Values estimated by a neural network (not calculations):

Y$_{3}$Si/alumina stack, with 2 O/nm² at the interface by ML-r2SCAN meta-GGA (remark: a learned potential made the glass) -> unrelaxed work of separation 3.64 J/m²
crystalline HfTcN2 on amorphous Al2O3 by ML-r2SCAN meta-GGA (remark: a learned potential made the glass) -> unrelaxed work of separation 1.81 J/m²